{"formula": "Li3NbO4 (110) (I-43m)/BaSnO3 (110) (Pm-3m)", "xc": "ML-r2SCAN+rVV10 with HSE06 band edges", "ΔE_v (film relative to the substrate) [eV]": 0.04}